{"formula": "InScTeO6", "sg": "P422", "case": "Te-on-In antisite", "xc": "ML-r²SCAN with HSE06 band edges", "remark": "further charges may be stable", "(-/0) CTL above the VBM [eV]": 3.59}
{"formula": "actinium chloride (AcCl3)", "sg": "P63/m", "case": "Se substitutional on Cl", "xc": "ML-DD-RSH-CAM", "remark": "further charges may be stable", "(-/0) CTL above the VBM [eV]": 3.94}
{"formula": "V7Nb8PO40", "sg": "P4/mmm", "case": "vanadium-on-Nb antisite", "xc": "ML-r²SCAN with HSE06 band edges", "remark": "further charges may be stable", "(-/0) CTL above the VBM [eV]": 2.18}
{"formula": "K3Cu3P2", "sg": "R-3m", "case": "Dy on K's site", "xc": "ML-hybrid DFT (HSE06)", "remark": "further charges may be stable; 4f levels left out", "(-/0) CTL above the VBM [eV]": 1.96}
{"formula": "6H-Ta2Ba4O9", "sg": "P63/m", "case": "Cl substitutional on O", "xc": "ML-DD-RSH-CAM", "remark": "further charges may be stable", "(-/0) CTL above the VBM [eV]": 6.14}
{"formula": "NaMg2Si3O9H", "sg": "P-1", "case": "Si self-interstitial", "xc": "ML-hybrid DFT (HSE06)", "remark": "further charges may be stable", "(-/0) CTL above the VBM [eV]": 5.15}
{"formula": "gallium aluminum oxide GaAlO3", "sg": "Pna21", "case": "Mg substitutional on Ga", "xc": "ML-hybrid DFT (HSE06)", "remark": "further charges may be stable", "(-/0) CTL above the VBM [eV]": 1.08}
{"formula": "germanium (Ge)", "sg": "P63/mmc", "case": "substitutional Al dopant", "xc": "ML-hybrid DFT (HSE06)", "remark": "further charges may be stable", "(-/0) CTL above the VBM [eV]": 0.03}
{"formula": "ordered BeSnAs1.5P0.5", "sg": "C2", "case": "Se substitutional on P", "xc": "ML-hybrid DFT (HSE06)", "remark": "further charges may be stable", "(-/0) CTL above the VBM [eV]": 1.29}
{"formula": "ordered Mg0.25Cd0.25Zn0.5Se", "sg": "I-42m", "case": "Co substitutional on Mg", "xc": "ML-r²SCAN+rVV10 with HSE06 band edges", "remark": "further charges may be stable", "(-/0) CTL above the VBM [eV]": 2.51}
{"formula": "KY3F10", "sg": "Fm-3m", "case": "Co on Y's site", "xc": "ML-r²SCAN with HSE06 band edges", "remark": "further charges may be stable", "(-/0) CTL above the VBM [eV]": 4.44}
{"formula": "BaAl2P4O14", "sg": "P-1", "case": "C substitutional on O", "xc": "ML-hybrid DFT (HSE06)", "remark": "further charges may be stable", "(-/0) CTL above the VBM [eV]": 4.20}
{"formula": "AlMg2SbN4", "sg": "P-3m1", "case": "N self-interstitial", "xc": "ML-r²SCAN with HSE06 band edges", "remark": "further charges may be stable", "(-/0) CTL above the VBM [eV]": 1.90}
{"formula": "copper tungsten oxide Cu2WO4", "sg": "C2/c", "case": "O vacancy", "xc": "ML-r²SCAN with HSE06 band edges", "remark": "further charges may be stable", "(-/0) CTL above the VBM [eV]": 1.45}
{"formula": "AgSrAsO4", "sg": "Cmcm", "case": "Sr vacancy", "xc": "ML-r²SCAN with HSE06 band edges", "remark": "further charges may be stable", "(-/0) CTL above the VBM [eV]": 0.77}
{"formula": "silver zinc fluoride Ag2Zn3F8", "sg": "C2/m", "case": "S substitutional on F", "xc": "ML-hybrid DFT (HSE06)", "remark": "further charges may be stable", "(-/0) CTL above the VBM [eV]": 1.64}